| compound | space group | case | method | result |
|---|---|---|---|---|
| Ga1 Nb6 Sb1 | Pm-3 | - | ML-r2SCAN meta-GGA | imaginary dielectric function ε<sub>2</sub> (interband only) at 1.25 eV 35.8 |
| TiC | Fm-3m | - | ML-r2SCAN meta-GGA | L* (CIELAB colour) 74.1 |
| Hf2 Mg3 O7 | Cmc2<sub>1</sub> | - | ML-r2SCAN + SOC | SOC-induced valence-band spin splitting 3.80 meV |
| Ba6La9Al3Ga2Ru10 | P-6m2 | - | ML-r2SCAN meta-GGA | negative of the ratio of the real to the imaginary part of the permittivity at 633 nm 0.05 |
| O8 Sr6 Th1 | P4<sub>2</sub>nm | - | ML-HSE06 hybrid DFT | density ρ 5.36 g/cc |
| Gd7Sc8OsO16 | R3m | - | ML-r2SCAN meta-GGA | bulk modulus (K) 126 GPa |
| Rh1 Sc1 Zr2 | I4/mmm | - | ML-r2SCAN meta-GGA | dielectric loss factor ε″ at 633 nm wavelength 20.1 |
| Na10V3Ga3O16 | C2/m | - | ML-r2SCAN+U shifted to the HSE06 gap | long-wavelength refractive index 1.81 |
| Ba1 N4 Si2 Zn1 | Pbca | - | ML-r2SCAN + SOC | valence-band spin-splitting coefficient α 0.0000 eV Å |
| Ba1 Ni3 P7 | R3m | - | ML-r2SCAN meta-GGA | density ρ 4.65 g/cc |
| CaPtAl | P4/nmm | - | ML-r2SCAN+rVV10 | elastic stiffness C11 113 GPa |
| Mg3 Pd2 Zn4 | C2/m | - | ML-r2SCAN meta-GGA | elastic stiffness C11 138 GPa |
| Al1 O13 Sb6 Ta1 | Cm | - | ML-r2SCAN, of the electrons alone, at long wavelengths | Δn 0.106 |
| F4 Ni1 Sr1 | I4/mcm | - | ML-HSE06 hybrid DFT | index of refraction (n) 1.495 |
| Al2 La1 N2 O6 Tm3 | P1 | 300 K | ML-r2SCAN meta-GGA | median mean free path (MFP) of heat-conducting phonons 49 nm |
| Ho4Rh3C5 | C2/m | - | ML-r2SCAN meta-GGA | elastic stiffness C44 47.4 GPa |
| As1 S1 Sb2 | R-3m | - | ML-r2SCAN+rVV10 | volume-specific absorption cross-section σ<sub>abs</sub>/V of a small sphere in H₂O (400–700 nm) 6.48 μm²/μm³ |
| Ag1 Hf3 Y2 | Cm | - | ML-r2SCAN meta-GGA | elastic modulus (E) 100 GPa |
| FeRuIr4 | Pmmm | - | ML-r2SCAN meta-GGA | electrical resistivity times electron mean free path (ρ·λ) for transport along the best axis 6.25 ×10⁻¹⁶ Ω m² |
| As2 La1 S6 Tl1 | P2<sub>1</sub>/c | - | ML-r2SCAN+rVV10 | energy spacing of the two uppermost valence bands 0.004 eV |
| P-3m1 Ac<sub>2</sub>O<sub>3</sub>(0001)/R-3m KLuS<sub>2</sub>(0001) junction, lattice match 2 | - | - | ML-r2SCAN+rVV10 | interface dipole potential step ΔV 0.88 eV |
| Ba3 Cl4 Cs2 O7 V2 | P-1 | - | ML-r2SCAN shifted to the HSE06 gap | direct absorption onset at α = 10 μm⁻¹ 5.55 eV |
| ZnV2Rh3 | P4/mmm | - | ML-r2SCAN meta-GGA | imaginary dielectric function ε<sub>2</sub> (interband only) at 0.5 eV 67 |
| Rb2TiH6 | Ama2 | - | ML-r2SCAN meta-GGA | non-SOC r2SCAN band gap 2.84 eV |
| oxonium nitrate | R3c | 300 K | ML-r2SCAN meta-GGA | lattice contribution to the thermal diffusivity 0.92 mm²/s |
| HgBe2P2 | P-4m2 | - | ML-r2SCAN meta-GGA | elastic modulus (E) 117 GPa |
| Cu1 La2 Pd4 Si3 | P-4m2 | - | ML-r2SCAN meta-GGA | Fermi velocity v<sub>F</sub> (rms) 4.94 ×10⁵ m/s |
| Pnma BaBr2(100) on Pn-3m SiC2N4(100) | - | - | ML-r2SCAN+rVV10 | shortest film–substrate distance 2.24 Å |
| Ag1 Pd2 Sc3 Sn3 | P-62m | - | ML-r2SCAN meta-GGA | reflectivity at the dip wavelength 46.3 % |
| Dy2Rh3Si5 | Ibam | - | ML-r2SCAN meta-GGA | negative ratio of transverse to axial strain 0.318 |
| Ca2 Cr1 F8 | P-3m1 | - | ML-r2SCAN+U | logarithmic volume derivative of the magnetic moment 0.10 |
| B1 Ba2 N1 | C2/m | - | ML-r2SCAN+rVV10 | elastic stiffness C44 8.4 GPa |